Output of a DFT surrogate for known or invented materials (not calculations)

BeMgSi2P4 (space group I-4), Ni incorporated on the Be sublattice
functional: ML-r²SCAN with HSE06 band edges
remark: further charges may be stable
transition level ε(0/1−) measured from the VBM: 1.41 eV

Sm3GaS6 (space group Pnnm), (121)-oriented surface
functional: ML-r²SCAN+rVV10
surface energy γ: 0.90 J/m²

double-layer InFe2H3O3
functional: ML-r²SCAN+rVV10
remark: this method failed a lab check
ideal work of separation: 0.512 J/m²

P63mc CdS(11-20) on Fddd InOF(011)
functional: ML-r²SCAN+rVV10 with HSE06 band edges
VBO (CdS − InOF): 1.55 eV